Estimates, from a fitted model

ML-estimated phonon thermal conductivity [W/(m K)]
AlVTe2: 5.2
YbCo4As2: 3.57
SnSbSe3: 0.79
CeCd2Sb2: 1.68
ZnAg2GeTe4: 0.85
FeTeAs2: 4.53
Eu0.06Sr2.94AlSb3: 0.89
Yb2P7Tl12: 1.11